Surrogate-model predictions

Task: estimate the ML-estimated HSE06 result for the nearest-neighbour pair of W at a site normally held by Ge and Al substituting for Ge in rutile GeO2.
Answer: defect-pair binding energy for Al_Ge(-1) + W_Ge(+1) → Al_Ge–W_Ge(0) 0.49 eV

Task: estimate the surrogate HSE06 result for the nearest-neighbour pair of substitutional Zr on the Mo site and Ti on the Mo sublattice in molybdenite (MoS2) (space group P63/mmc).
Answer: binding energy associated with Ti_Mo(0) + Zr_Mo(-2) → Ti_Mo–Zr_Mo(-2) 0.13 eV

Q: What does ML-estimated HSE06 give for a Cl_i interstitial next to interstitial Mn in silicon (remark: shallow levels aren't counted)?
A: The energy of the +1/0 transition above the valence band top is 0.75 eV.

Q: What does estimated HSE06 give for the 1NN complex of Ba on the Sr sublattice with Mg substituting for Ti in tetragonal SrTiO3?
A: The neutral binding energy is 0.02 eV.

Task: estimate the ML-HSE06 result for the Te_O substitutional defect with a single F atom replacing O as its nearest neighbour in quartz (SiO2) (space group P3221).
Answer: E_B (neutral) 1.08 eV

Q: What does ML-estimated HSE06 give for the F-on-C substitution next to B on the Si sublattice in 4H-SiC (space group P63mc)?
A: The binding energy of the pair in charge state +2 is 3.14 eV.

Task: estimate the ML-r2SCAN result for diffusing Br interstitials carrying total charge +1 in GaSb (space group F-43m) (zinc-blende).
Answer: migration barrier 1.09 eV

Task: estimate the ML-HSE06 result for mobile interstitial As carrying total charge +3 in HfO2 (polar orthorhombic).
Answer: migration barrier 2.17 eV